ML estimates (not calculations):

- trigonal Zr2Cu2Te4Pd8Au5(01-12) surface (P-3m1): ML-r2SCAN+rVV10 work function φ 4.69 eV
- monoclinic Sr-Y-Ag compound SrY6Ag2(001) surface (C2/m): ML-DFT (r2SCAN) work function φ 2.80 eV
- hexagonal Li-Ba-Pb compound Li2BaPb3(20-21) surface (P6/mmm): ML-DFT-PBEsol work function φ 3.37 eV
- tetragonal vanadium manganese hydride (V2Mn3H) (I-4m2), (114) slab: ML-DFT-PBEsol work function φ 4.48 eV
- tetragonal Ti-V-Cu-Zn compound TiVCu4Zn2(110) surface (P4/mmm): ML-DFT (r2SCAN) work function φ 4.45 eV
- orthorhombic GeTe3(001) surface (Pnma): ML-r2SCAN+rVV10 work function φ 4.80 eV
- tetragonal Rh-Pt compound RhPt(201) surface (P4/mmm): ML-DFT (r2SCAN) work function φ 5.11 eV
- tetragonal Ba-La-Ag compound BaLaAg2(115) surface (P4/mmm): ML-DFT-PBEsol work function φ 2.65 eV